| crystal | space group | method | result |
|---|---|---|---|
| monoclinic Na₃LiSb₂As₂Se₈ | No. 5 | ML-r²SCAN+rVV10 | phonon contribution to the Helmholtz free energy (T = 100 K) 17.2 meV per atom |
| trigonal intermetallic Ca₆MgPd₆Rh | No. 156 | ML-DFT (r2SCAN) | resistivity scaling figure of merit ρλ for the best axis 21.9 ×10⁻¹⁶ Ω m² |